{"compound": "C7H4CoNO2S2", "space_group": "P21/c", "method": "ML-r²SCAN+rVV10 shifted to the HSE06 gap", "predicted absorption edge offset above E_g [eV]": 0.065}
{"compound": "SrB2C2", "space_group": "I4/mcm", "system": "(101) surface", "method": "ML-r2SCAN", "offset of occupied surface levels above the VB edge [eV]": 0.145}
{"compound": "Al₃Sc(111)–BeAl₂O₄(100) interface", "method": "ML-r²SCAN+rVV10", "remark": "this method failed a lab check", "wetting angle [°]": 88}
{"compound": "trigonal Mn₈CaS₁₆", "space_group": "P3̄m1", "method": "ML-r²SCAN+rVV10", "absorptive part of the interband relative permittivity at 1 eV": 7.9}
{"compound": "hexagonal CoMg₄Fe", "space_group": "P6/mmm", "method": "ML-r2SCAN", "energy of cohesion [eV per atom]": 2.58}
{"compound": "orthorhombic SnCaSr", "space_group": "Pnma", "method": "ML-r2SCAN", "vibrational free energy F_vib at T = 50 K [meV atom⁻¹]": 19.6}
{"compound": "monoclinic WBaNa₄O₆", "space_group": "C2/c", "method": "ML-r²SCAN+rVV10", "tensile modulus [GPa]": 95}
{"compound": "Ba2PtSnSe6", "space_group": "R-3m", "method": "ML-r²SCAN shifted to the HSE06 gap", "direct absorption onset at α = 10 μm⁻¹ [eV]": 1.55}
{"compound": "orthorhombic CuTiSc", "space_group": "Fmmm", "method": "ML-r2SCAN", "absorptive part of the interband relative permittivity at 5 eV": 6.32}
{"compound": "trigonal Ca₃OBr₆", "space_group": "P3̄", "method": "ML-r²SCAN + spin-orbit coupling", "r²SCAN bandgap including SOC [eV]": 3.72}
{"compound": "orthorhombic ZnMgSiO₄", "space_group": "I2₁2₁2₁", "method": "ML-HSE06", "predicted minimum vertical gap between the valence and conduction bands [eV]": 5.43}
{"compound": "VWCu2", "space_group": "F-43m", "method": "ML-r2SCAN", "average volume per atom [Å³/atom]": 13.1}